Properties predicted by machine learning (not simulated directly).

Sn$_{7}$H$_{13}$TbN$_{2}$O$_{12}$ (P$\bar{1}$, no. 2) was studied in ML-r2SCAN+rVV10 shifted to the HSE06 gap, where its efficiency of an ideal solar cell 0.5 μm thick by direct absorption equals 1.0 %.

Within ML-r2SCAN+rVV10 shifted to the HSE06 gap, Al2Se5 (C2/m) is found to have an efficiency of an ideal solar cell 0.5 μm thick by direct absorption of 11.7 %.

Within ML-r2SCAN shifted to the HSE06 gap, HoK3F6 (C2/m) is found to have an efficiency of an ideal solar cell 0.5 μm thick by direct absorption of 0.0 %.

Within ML-r2SCAN+rVV10 shifted to the HSE06 gap, SnAl$_{2}$Se$_{2}$O$_{2}$ (Cccm, no. 66) is found to have an efficiency of an ideal solar cell 0.5 μm thick by direct absorption of 4.5 %.